Estimated by a model fitted to DFT

When Pm-3m VTc(100)/Fm-3m YSb(100) is calculated with ML-estimated r2SCAN+rVV10, the work of separation (WoS) is 3.66 J m⁻².